Output of a DFT surrogate for possibly hypothetical materials (not simulated directly).

We ran ML-r2SCAN on Ca3Ge2P4 [#14] and found that its static permittivity is 15.8.
When Sr2TiSnO6 (strontium titanium tin oxide) [#225] is calculated with ML-PBE0, the static permittivity is 38.7.
When Ba2La2Si2O9 [#2] is calculated with ML-HSE06, the static permittivity is 15.7.
We ran ML-r²SCAN and HSE06 on CsNbP2S7 [#9] and found that its static permittivity is 7.9.
When TlCrO2 (thallium chromium oxide) [#166] is calculated with ML-r2SCAN, the static permittivity is 18.8.
When Mg4In2NiW2O12 [P1] is calculated with ML-r²SCAN+U and HSE06, the static permittivity is 21.4.
When CsCu3O2 [P1] is calculated with ML-r²SCAN+U and HSE06, the static permittivity is 7.0.
When Cs7Au5O2 (cesium gold oxide) [#71] is calculated with ML-r2SCAN, the static permittivity is 9.6.
We ran ML-r2SCAN on Dy9Hf3As2P4F21 [#2] and found that its static permittivity is 18.2.
When USeO4 [Cmcm] is calculated with ML-r²SCAN+U and HSE06, the static permittivity is 12.2.
When Ba2TiO4 [Pnma] is calculated with ML-r2SCAN, the static permittivity is 16.6.
When AgGeIrS4 [Imma] is calculated with ML-r2SCAN, the static permittivity is 13.7.
When Zn3SeS2 [#43] is calculated with ML-r²SCAN and r²SCAN+rVV10, the static permittivity is 8.9.
When K2Se3 (potassium triselenide) [#36] is calculated with ML-r²SCAN and r²SCAN+rVV10, the static permittivity is 8.4.
We ran ML-PBE0 on SrHf4N6 [P2] and found that its static permittivity is 30.1.
We ran ML-r²SCAN+U and HSE06 on LiTl5VMoF12 [#225] and found that its static permittivity is 24.5.
We ran ML-r²SCAN and r²SCAN+rVV10 on C14H8As2O6U [P-1] and found that its static permittivity is 4.91.
When Ca3Si2As4 [#14] is calculated with ML-r2SCAN, the static permittivity is 15.2.
We ran ML-r2SCAN on Si4Ge3 [#166] and found that its static permittivity is 12.9.
When PdSi2O6 [#53] is calculated with ML-r2SCAN, the static permittivity is 5.92.
We ran ML-r²SCAN+rVV10 on La3GaTe6 (lanthanum gallium telluride) [#18] and found that its static permittivity is 19.8.
We ran ML-r²SCANh on Cu3Ga2Al9O18 (copper gallium aluminum oxide) [#2] and found that its static permittivity is 10.0.
We ran ML-r2SCAN on Na3Mg2RuO6 (sodium magnesium ruthenium oxide) [#12] and found that its static permittivity is 11.0.
When TbSbSe3 [#160] is calculated with ML-r²SCAN and r²SCAN+rVV10, the static permittivity is 39.7.